Rough figures, taken from calculations and perturbed at random.

For Ca on Hf's site next to La on Hf's site in monoclinic HfO2 (P21/c) (remark: the host may rearrange around Ca_Hf–La_Hf(-1); the host may rearrange around Ca_Hf(0)), the approximate r2SCAN pair binding energy for (Ca_Hf-La_Hf)¹⁻ from Ca_Hf⁰ + La_Hf¹⁻ (positive if bound) is 0.7 eV.
Approximate r2SCAN puts the pair binding energy for (V_Al-V_O)¹⁺ from V_Al¹⁻ + V_O²⁺ (positive if bound) for a pair made of an oxygen vacancy and an aluminum vacancy in theta-aluminum(III) oxide at 2.7 eV.
Note that the approximate HSE06 pair binding energy for (B_Si-V_O)¹⁺ from B_Si¹⁻ + V_O²⁺ (positive if bound) for B on Si's site next to a vacancy of O in Si2N2O (Cmc21) is 3.97 eV.
At the approximate r2SCAN level, the pair binding energy for (C_Ga-Nᵢ)³⁺ from C_Ga¹⁺ + Nᵢ²⁺ (positive if bound) for a pair made of a nitrogen interstitial and a carbon atom occupying a gallium lattice site in GaN (gallium mononitride) is about 1.8 eV.
At the approximate PBE0 level, the pair binding energy for (La_Hf-Si_Hf)¹⁻ from La_Hf¹⁻ + Si_Hf⁰ (positive if bound) for a pair made of a silicon atom occupying a hafnium lattice site and a lanthanum atom occupying a hafnium lattice site in HfZrO₄ (hafnium zirconate) (Pc, atomically ordered alloy) (remark: La_Hf–Si_Hf(-1) can rearrange into a lower defect) is 0.41 eV.
In the approximate r2SCAN description of a pair made of an oxygen interstitial defect and substitutional nitrogen in Ge (germanium), the pair binding energy for (N_Ge-Oᵢ)⁰ from N_Ge⁰ + Oᵢ⁰ (positive if bound) is 0.99 eV.
Checked the approximate HSE06 pair binding energy for E_F at the CBM (positive if bound) for a pair made of a nitrogen atom occupying an oxygen lattice site and a lutetium atom occupying a hafnium lattice site in monoclinic hafnium(IV) oxide (P2₁/c) and got about -0.13 eV.
For Al on Si's site next to Al on Si's site in β-Si3N4 (P63/m), the pair binding energy for (Al_Si-Al_Si)⁰ from Al_Si⁰ + Al_Si⁰ (positive if bound) expected from approximate PBE0 is 0.51 eV.
The entry for B on Si's site next to Ti on Si's site in beta-Si3N4 (P63/m) records the approximate PBE0 pair binding energy for (B_Si-Ti_Si)¹⁻ from B_Si¹⁻ + Ti_Si⁰ (positive if bound) as 0.30 eV.
[approximate HSE06] The pair binding energy for (In_Hf-S_O)¹⁻ from In_Hf¹⁻ + S_O⁰ (positive if bound) for a pair made of a sulfur atom occupying an oxygen lattice site and an indium atom occupying a hafnium lattice site in monoclinic hafnium(IV) oxide (remark: a level of In_Hf–S_O may be missing) is 0.84 eV.
What does approximate r2SCAN give for the pair binding energy for (Hᵢ-Oᵢ)¹⁻ from Hᵢ¹⁺ + Oᵢ²⁻ (positive if bound) of a pair made of an oxygen interstitial and a hydrogen interstitial defect in monoclinic hafnium(IV) oxide? 1.07 eV.
Based on approximate PBE0, the pair binding energy for (F_O-V_O)³⁺ from F_O¹⁺ + V_O²⁺ (positive if bound) for a pair made of an oxygen vacancy and a fluorine atom occupying an oxygen lattice site in HfZrO₄ (hafnium zirconate) (Pc, atomically ordered alloy) is estimated at -0.13 eV.
For the pair binding energy for E_F at the CBM (positive if bound) for a pair made of a calcium atom occupying a gallium lattice site and a beryllium atom occupying a gallium lattice site in GaN (gallium mononitride), the approximate HSE06 value is about -0.5 eV.
Result for a pair made of a tungsten atom occupying a hafnium lattice site and a calcium atom occupying a hafnium lattice site in m-hafnium(IV) oxide, approximate HSE06 level, pair binding energy for (Ca_Hf-W_Hf)¹⁻ from Ca_Hf²⁻ + W_Hf¹⁺ (positive if bound): about 0.44 eV.
The pair binding energy for E_F at midgap (positive if bound) obtained with approximate HSE06 for a pair made of a lithium atom occupying a gallium lattice site and a beryllium atom occupying a gallium lattice site in monoclinic gallium sesquioxide is -0.3 eV.
For the pair binding energy for E_F at midgap (positive if bound) for a pair made of a zirconium atom occupying a scandium lattice site and an aluminum atom occupying a scandium lattice site in cubic scandium sesquioxide, the approximate HSE06 value is -0.1 eV.
We consider a pair made of a zinc atom occupying an indium lattice site and a nitrogen atom occupying an oxygen lattice site in bixbyite diindium trioxide (Ia3̄), for which the approximate PBE0 pair binding energy for (N_O-Zn_In)¹⁺ from N_O²⁺ + Zn_In¹⁻ (positive if bound) is 1.94 eV.
The pair binding energy for (Be_B-C_B)¹⁻ from Be_B¹⁻ + C_B⁰ (positive if bound) for a pair made of a carbon atom occupying a boron lattice site and a beryllium atom occupying a boron lattice site in hexagonal boron nitride, according to approximate PBE0, is 0.5 eV.
